Task: estimate the ML-r2SCAN result for K₂ZrZnRuSeS₅ [#1].
Answer: shear modulus 14 GPa

Task: estimate the ML-r2SCAN result for SnB₁₂ [#225].
Answer: shear modulus 171 GPa

Q: What does ML-r²SCAN+rVV10 give for Mg₁₂ZnCd₃O₁₆ [#119]?
A: The shear modulus is 95 GPa.

Q: What does ML-r2SCAN give for Be2HgSe3 [Cc]?
A: The shear modulus is 35 GPa.

Q: What does ML-r²SCAN+rVV10 give for Ba₆Pa₃Bi₃Te₄S₂₄ [#9]?
A: The shear modulus is 15 GPa.

Q: What does ML-r²SCAN+rVV10 give for Sb₇As₂PdPt₇Rh₇ [#63]?
A: The shear modulus is 44 GPa.

Task: estimate the ML-PBEsol result for Zn₁₂Ni₃IrPd₂Rh₆ [#47].
Answer: shear modulus 75 GPa

Task: estimate the ML-r2SCAN result for Y₂Er₂Al₈Co₅ [#140].
Answer: shear modulus 66 GPa

Q: What does ML-r2SCAN give for Ba3AgZn8 [R-3m]?
A: The shear modulus is 14 GPa.

Q: What does ML-PBEsol give for VCu₈Mo₈W [#123]?
A: The shear modulus is 91 GPa.

Q: What does ML-r²SCAN+U give for Rb₃Ni₄InO₁₄ [#12]?
A: The shear modulus is 24 GPa.

Task: estimate the ML-r2SCAN result for Sr₂NbCuGa₄ [#65].
Answer: shear modulus 33 GPa

Q: What does ML-r²SCAN+rVV10 give for CoPdSb2 [P-3m1]?
A: The shear modulus is 52 GPa.

Task: estimate the ML-r2SCAN result for FrLiCuGe2Os2 [C2].
Answer: shear modulus 23 GPa

Task: estimate the ML-r2SCAN result for Ti₃Au₂Zn₄ [#71].
Answer: shear modulus 57 GPa

Task: estimate the ML-r²SCAN+rVV10 result for NaLaMg₂Te₂S₂ [#29].
Answer: shear modulus 19 GPa

Task: estimate the ML-r2SCAN result for Ba₃Zr₃Ni₃Ge₈ [#193].
Answer: shear modulus 51 GPa

Task: estimate the ML-r2SCAN result for Ti₃Mn₃Re₂C₈ [#111].
Answer: shear modulus 168 GPa

Task: estimate the ML-r2SCAN result for Hf5In3 [Cmmm].
Answer: shear modulus 50 GPa

Task: estimate the ML-r2SCAN result for CaBiMgVO₆ [#62].
Answer: shear modulus 41 GPa

Q: What does ML-r²SCAN+rVV10 give for Ca8SiSn3S16 [P1]?
A: The shear modulus is 20 GPa.

Task: estimate the ML-r2SCAN result for BaZnS₂ [#62].
Answer: shear modulus 24 GPa

Q: What does ML-PBEsol give for Cr4AlNb4 [Immm]?
A: The shear modulus is 71 GPa.

Task: estimate the ML-r2SCAN result for V₃As₅ [#31].
Answer: shear modulus 84 GPa

Q: What does ML-r2SCAN give for Mo₂Ti₂Mn [#139]?
A: The shear modulus is 63 GPa.

Q: What does ML-r2SCAN give for TiTaCN [#123]?
A: The shear modulus is 214 GPa.

Q: What does ML-r²SCAN+rVV10 give for Ca(AsH₆)₂ [#2]?
A: The shear modulus is 6 GPa.

Task: estimate the ML-r2SCAN result for Ca15OsO16 [Cmcm].
Answer: shear modulus 79 GPa

Task: estimate the ML-r2SCAN result for Nb2CrIr [P4/mmm].
Answer: shear modulus 82 GPa

Q: What does ML-r²SCAN+rVV10 give for BaSrBiPbN [C2221]?
A: The shear modulus is 21 GPa.

Q: What does ML-r2SCAN give for SrNi(CO₃)F₂ [#176]?
A: The shear modulus is 38 GPa.

Q: What does ML-r2SCAN give for Ca₁₂In₄Sn₄Ir₃Au [#5]?
A: The shear modulus is 24 GPa.